Calculated results with some random noise added

approximate HSE06 predicts that one H atom in an interstitial position immediately neighbouring an interstitial H atom in fluorite CaF2 has an energy gain upon H_i(+1) + H_i(+1) → H_i–H_i(+2) of -0.58 eV.
approximate HSE06 gives La at a site normally held by Zr paired with the Ti_Hf substitutional defect at nearest-neighbour distance in HfZrO4 (Pc) (an ordered alloy) (remark: the host may rearrange around La_Zr–Ti_Hf(+1); the host may rearrange around La_Zr(+2); the host may rearrange around Ti_Hf(+2)) a binding energy with the Fermi level at the host's own trapped hole's level of -0.18 eV.
approximate HSE06 gives P on Si's site next to interstitial H in hafnon, HfSiO4 a binding energy (positive if they attract) (Fermi level at the valence band's top) of -0.56 eV.
approximate HSE06 gives an extra H atom between lattice sites with Ga substituting for Al as its nearest neighbour in θ-Al2O3 a binding energy (attraction positive) for Ga_Al(0) + H_i(-1) → Ga_Al–H_i(-1) of 0.22 eV.
approximate HSE06 predicts that interstitial Li paired with one Zn atom in place of a host Si atom at nearest-neighbour distance in Si-I has an equilibrium binding energy at the valence band's top of 0.48 eV.
approximate HSE06 predicts that a complex of a N_O substitution and substitutional N on the O sublattice in rutile GeO2 (P42/mnm) has a complex binding energy for total charge +3 of 2.41 eV.
approximate HSE06 gives Al at a site normally held by Zn immediately neighbouring N substituting for O in wurtzite ZnO (P63mc) an association energy for Al_Zn(+1) + N_O(0) → Al_Zn–N_O(+1) of -0.02 eV.
approximate HSE06 predicts that a missing aluminum atom beside silicon in place of one aluminum atom in wurtzite AlN (P63mc) (remark: v_Al can rearrange into a lower defect) has a stabilization energy of the pair in Si_Al(+1) + v_Al(-3) → Si_Al–v_Al(-2) of 2.15 eV.
approximate HSE06 predicts that one B atom in place of a host Si atom and Ga on the Si sublattice side by side in α-quartz SiO2 has a binding energy for B_Si(-1) + Ga_Si(-1) → B_Si–Ga_Si(-2) of -1.04 eV.
approximate HSE06 predicts that B substituting for Si and the P_Si substitutional defect on neighbouring sites in β-Si3N4 has a binding energy (positive if they attract) (B_Si(0) + P_Si(+1) → B_Si–P_Si(+1)) of -0.07 eV.
approximate HSE06 predicts that P on S's site next to interstitial H in 2H-MoS2 has a binding energy (positive if they attract) (P_S(-1) + H_i(+1) → P_S–H_i(0)) of 1.5 eV.
approximate HSE06 predicts that a complex of Na on the Mg sublattice and Ti substituting for Mg at nearest-neighbour separation in rock-salt MgO has a binding energy when E_F lies at the conduction band's bottom of 0.34 eV.